Within ML-r2SCAN, the Sr₂Ru₃O₈ (31-1) surface [C2/m, #12] is found to have a surface energy σ of 0.92 J m-2. the Au₂FeSiSe₄ (230) surface [Pmn2₁, #31] was studied in ML-r2SCAN, where its surface energy σ equals 0.15 J m-2.